Estimates, from a fitted model

# ML-estimated in-plane lattice constant [nm]; ML-estimated volume per atom [Å³]
cubic Au₃La (#221) | 0.5079, 21.4
tetragonal Cu₂Zn₀.₄₉Ge₁.₅₁S₁.₆₈O₂.₃₂ (#82) | 0.639, 15.55
cubic PdAgNiCo (#225) | 0.3648, 13.58
hexagonal Nd₁.₉₅Fe₁₂Mn₀.₀₅P₇ (#174) | 0.941, 12.94
rhombohedral RbFeS₇Se₂ (#166) | 0.999, 25.3
I-42m YRu4Sn6 | 0.710, 20.3
cubic IrAl₃ (#223) | 0.5597, 14.99
tetragonal FeCuDySi₂ (#139) | 0.3940, 15.38
tetragonal MnNaKS₂ (#139) | 0.4716, 24.0
hexagonal KClO₇H₆ (#186) | 0.810, 10.82
hexagonal GdCu₀.₁₇In₁.₈₃ (#194) | 0.723, 24.8
R-3m Tm0.08Ni3.05S1.32In1.92Te0.62 | 0.6051, 16.86
rhombohedral Co₂K₂Te₃ (#166) | 0.5376, 29.4
tetragonal TlNaI₂ (#140) | 0.809, 36.9
tetragonal BaY₀.₂₈Gd₀.₇₂Zn₂O₅ (#129) | 0.648, 13.97
hexagonal Cd₀.₉₈In₀.₀₂S (#186) | 0.4116, 25.1